Estimated by a model fitted to DFT

Within ML-estimated HSE, the complex formed by a magnesium substitutional on silicon and a strontium substitutional on silicon in 4H-SiC in P6₃mc is found to have a binding energy (positive if they attract) (Fermi level at mid-gap) of 0.2 eV.